Estimates for ideal, clean interfaces

hexagonal ThNi2(10-10) grown on rhombohedral RbSmSe2(10-14); ML-predicted r²SCAN+rVV10 (remark: this method failed a lab check: work of separation); work of separation (WoS): 1.49 J m-2
orthorhombic TiGe2(111) grown on tetragonal InGaAs2(100) [zincblende (110)]; ML-predicted r²SCAN+rVV10 (remark: this method failed a lab check: work of separation); work of separation (WoS): 0.96 J m-2
cubic ScNiBi(100) grown on monoclinic As2Se3(010); ML-predicted r²SCAN+rVV10; work of separation (WoS): 1.04 J m-2
CoAl(110) on OsO2(110) (rutile structure); ML-predicted r²SCAN+rVV10 (remark: this method has passed no lab check, and failed one on pairs that react); interfacial cleavage energy: 2.89 J m-2
hexagonal Ti(10-10) grown on cubic BeTe(110); ML-predicted r²SCAN+rVV10 (remark: this method failed a lab check: work of separation); work of separation (WoS): 2.05 J m-2
cubic LaZn(110) grown on orthorhombic Cu3Ge(100); ML-predicted r²SCAN+rVV10; work of separation (WoS): 2.32 J m-2
orthorhombic V2B3(111) grown on cubic LaP(100); ML-predicted r²SCAN+rVV10 (remark: this method failed a lab check: work of separation); work of separation (WoS): 1.66 J m-2
cubic CuAu3(111) grown on cubic V3Si(111); ML-predicted r²SCAN+rVV10; work of separation (WoS): 3.52 J m-2
monoclinic CaAl4O7(110) grown on cubic GaAs(100); ML-predicted r²SCAN+rVV10; work of separation (WoS): 1.16 J m-2
I4/mcm Ta2Si(112) on Fd-3m SrPd2(111); ML-predicted r²SCAN+rVV10; work of separation (WoS): 2.68 J m-2
P4/mmm MnGa(001) on Fm-3m K2PtCl6(100); ML-predicted r²SCAN+rVV10 (remark: this method failed a lab check: work of separation); work of separation (WoS): 0.72 J m-2
P4132 Mo3Al2C(110) on Pnma Sr3GeO(100); ML-predicted r²SCAN+rVV10 (remark: this method failed a lab check: work of separation); work of separation (WoS): 1.87 J m-2